* RuScSr₂O₆ (P2₁/c): ML-r2SCAN and HSE06 electronic part of the relative permittivity (ε_el) 5.17
* Sr₃Ge₄Sb₂O₁₆ (P1): ML-DFT-HSE06 electronic part of the relative permittivity (ε_el) 3.06
* W3Se2S4 (P-3): ML-DFT-HSE06 electronic part of the relative permittivity (ε_el) 10.4
* Ba2InAsO5 (Cmc21): ML-DFT-HSE06 electronic part of the relative permittivity (ε_el) 3.77